Estimated by a model fitted to DFT

| crystal | functional | remark | work of separation W_sep [J/m^2] |
|---|---|---|---|
| Fm-3m NbC(100) on P-3m1 CaCd2As2(0001) | ML-estimated r2SCAN+rVV10 | this method failed a lab check: work of separation | 0.9 |
| Pm-3m RbAu(110) on P3121 BaZnO2(10-12) | ML-estimated r2SCAN+rVV10 | - | 0.8 |
| MgGeN2 (010) on top of Ba3GeO (010) | ML-estimated r2SCAN+rVV10 | - | 1.1 |
| RuAl (110) on top of TaGe2 (10-10) | ML-estimated r2SCAN+rVV10 | - | 3.5 |
| Fm-3m Ir2P(111) on Pnma SrZnO2(001) | ML-estimated r2SCAN+rVV10 | this method failed a lab check: work of separation | 1.6 |
| Ti2InN (0001) on top of Ti8C5 (01-15) | ML-estimated r2SCAN+rVV10 | - | 4 |
| SrZnF4 (112) on top of hexagonal CdSe (11-20) | ML-estimated r2SCAN+rVV10 | - | 0.7 |
| TiAl (101)/Ta2C (01−11) interface | ML-estimated r2SCAN+rVV10 | this method has passed no lab check, and failed one on pairs that react | 3.9 |
| Fm-3m LaTe(100) on P63/mcm Nb5N6(10-10) | ML-estimated r2SCAN+rVV10 | - | 2.3 |
| I4/mcm Ni2B(101) on P63/mcm Hf5Ge3(0001) | ML-estimated r2SCAN+rVV10 | - | 4.1 |
| SrHfO3 (001) on top of MgRh2O4 (110) | ML-estimated r2SCAN+rVV10 | - | 3 |
| Nb4AlC3 (0001) on top of BaTe (100) | ML-estimated r2SCAN+rVV10 | this method failed a lab check: work of separation | 1.2 |